Within ML-DD-RSH-CAM, Sr on Y's site in Y2O2S (P-3m1) (remark: further charges may be stable) is found to have a transition level ε(0/1-) measured from the VBM of 0.65 eV.
Li on Hg's site in Cu2HgSiTe2Se2 (C2) was studied in ML-HSE06 (remark: further charges may be stable), where its transition level ε(0/1-) measured from the VBM equals 0.04 eV.
Within ML-r²SCAN with HSE06 band edges, Ba-site Y in Ba₂Ge (Pnma, No. 62) (remark: further charges may be stable) is found to have a transition level ε(0/1-) measured from the VBM of 0.53 eV.
A N interstitial in Be₂PN₃ (Cmc2₁, No. 36) was studied in ML-DD-RSH-CAM (remark: further charges may be stable), where its transition level ε(0/1-) measured from the VBM equals 4.00 eV.
Within ML-r²SCAN with HSE06 band edges, Al-site Ti in aluminum arsenide (F4̄3m, No. 216) (remark: further charges may be stable) is found to have a transition level ε(0/1-) measured from the VBM of 1.84 eV.
Interstitial Cs in CsK3Sn4P12 (P21) was studied in ML-HSE06 (remark: further charges may be stable), where its transition level ε(0/1-) measured from the VBM equals 1.80 eV.
Within ML-DD-RSH-CAM, a vacancy on the S sublattice in CuBSeS (Cc, No. 9) (remark: further charges may be stable) is found to have a transition level ε(0/1-) measured from the VBM of 1.39 eV.
A vacancy on the Ag sublattice in Ag₂SbO₂(AsO₄) (P1̄, No. 2) was studied in ML-HSE06 (remark: further charges may be stable), where its transition level ε(0/1-) measured from the VBM equals 0.55 eV.
A Sr antisite on the In site in Sr₃InSe₄Br (I4/mcm, No. 140) was studied in ML-r²SCAN+rVV10 with HSE06 band edges (remark: further charges may be stable), where its transition level ε(0/1-) measured from the VBM equals 0.92 eV.
Within ML-r²SCAN+rVV10 with HSE06 band edges, S-site N in BaAg₂GeS₄ (Ama2, No. 40) (remark: further charges may be stable) is found to have a transition level ε(0/1-) measured from the VBM of 0.42 eV.
Within ML-r²SCAN+rVV10 with HSE06 band edges, I-site O in bismuth iodide (R3̄, No. 148) (remark: further charges may be stable) is found to have a transition level ε(0/1-) measured from the VBM of 0.78 eV.
Zn-site Cr in ordered Cd₀.₈₇₅Zn₀.₁₂₅Te (F4̄3m, No. 216) was studied in ML-HSE06 (remark: further charges may be stable), where its transition level ε(0/1-) measured from the VBM equals 1.24 eV.
Cu-site Ni in Cu₂CoScO₅ (P2₁/c, No. 14) was studied in ML-DD-RSH-CAM (remark: further charges may be stable), where its transition level ε(0/1-) measured from the VBM equals 2.96 eV.
A Rh interstitial in bowieite (rhodium sesquisulfide) was studied in ML-HSE06 (remark: further charges may be stable), where its transition level ε(0/1-) measured from the VBM equals 1.00 eV.
Mo-site Nb in strontium molybdate (I4₁/a, No. 88) was studied in ML-DD-RSH-CAM (remark: further charges may be stable), where its transition level ε(0/1-) measured from the VBM equals 2.81 eV.
Interstitial H in MgO2 (Pa-3) was studied in ML-HSE06 (remark: further charges may be stable), where its transition level ε(0/1-) measured from the VBM equals 2.07 eV.
Cd-site Ni in cadmium silicon arsenide (I4̄2d, No. 122) was studied in ML-HSE06 (remark: further charges may be stable), where its transition level ε(0/1-) measured from the VBM equals 0.78 eV.
Ti on Nb's site in Sr2DyNbO6 (P21/c) was studied in ML-HSE06 (remark: further charges may be stable; 4f levels left out), where its transition level ε(0/1-) measured from the VBM equals 1.06 eV.
Se-site F in GaSe₂ (P1, No. 1) was studied in ML-r²SCAN+rVV10 with HSE06 band edges (remark: further charges may be stable), where its transition level ε(0/1-) measured from the VBM equals 0.78 eV.
Within ML-HSE06, a vacancy on the Ba sublattice in Ba₂Ge₅N₈ (Pmn2₁, No. 31) (remark: further charges may be stable) is found to have a transition level ε(0/1-) measured from the VBM of 0.65 eV.
N on Se's site in BiRuSe (P21/c) was studied in ML-r²SCAN with HSE06 band edges (remark: further charges may be stable), where its transition level ε(0/1-) measured from the VBM equals 0.61 eV.
Mg-site Ni in ordered MgTe₀.₅S₀.₅ (I4̄2d, No. 122) was studied in ML-HSE06 (remark: further charges may be stable), where its transition level ε(0/1-) measured from the VBM equals 2.13 eV.
Within ML-r²SCAN+rVV10 with HSE06 band edges, Al-site Mg in ordered Ga₀.₂₅Al₀.₇₅Sb (P4̄3m, No. 215) (remark: further charges may be stable) is found to have a transition level ε(0/1-) measured from the VBM of 0.04 eV.
Zr-site Cr in zirconium oxide (Pbca, No. 61) was studied in ML-r²SCAN with HSE06 band edges (remark: further charges may be stable), where its transition level ε(0/1-) measured from the VBM equals 2.03 eV.